Surrogate-model predictions

compound  space group  system  functional  result
zinc-blende InP  -  Fe interstitial next to a P interstitial  surrogate HSE06  binding energy at E_F = mid-gap 0.58 eV
wurtzite GaN  -  Ca at a site normally held by Ga next to Re substituting for Ga  surrogate HSE06  pair binding energy (Ca_Ga(-1) + Re_Ga(+3) → Ca_Ga–Re_Ga(+2)) 1.55 eV
α-Al2O3  -  Si atom occupying an Al site paired with a Cu interstitial  ML-HSE06  binding energy (positive if they attract) (Si_Al(-1) + Cu_i(-1) → Si_Al–Cu_i(-2)) 2.17 eV
C  Fd-3m  single Cr interstitial in the first coordination shell of Sn occupying one C site  ML-HSE06  neutral binding energy 1.32 eV
diamond cubic Si  -  nearest-neighbour configuration of substitutional N on the Si site and an interstitial Li atom  ML-estimated HSE06  neutral binding energy 1.45 eV
β-SiC  -  Sb on the C sublattice as a nearest neighbour of the F-on-Si substitution  ML-estimated HSE06  association energy for F_Si(+1) + Sb_C(+1) → F_Si–Sb_C(+2) 1.59 eV
α-quartz SiO2  P3221  H interstitial in the first coordination shell of one Li atom in an interstitial position  estimated HSE06  binding energy in the neutral charge state 4.66 eV
wurtzite ZnO  -  La_Zn substitution next to a magnesium atom occupying a zinc site  ML-predicted HSE06  energy lowering upon pairing, La_Zn(+1) + Mg_Zn(0) → La_Zn–Mg_Zn(+1) 0.02 eV
cubic Y2O3  Ia-3  Na on the Y sublattice in the first coordination shell of substitutional Ni on the Y site  ML-HSE06  binding energy (Fermi level at mid-gap) -0.24 eV
monoclinic HfO2  -  As_Hf-Cu_i pair  surrogate HSE06  charge-conserving binding energy for As_Hf(-1) + Cu_i(-1) → As_Hf–Cu_i(-2) 1.79 eV
bulk hexagonal BN  -  N on B's site next to interstitial K  estimated HSE06  binding energy for E_F pinned at the conduction band's bottom 3.29 eV
monoclinic ZrO2  -  iodine on the oxygen site paired with tantalum in place of one zirconium atom  estimated HSE06  binding energy with the Fermi level at mid-gap -0.08 eV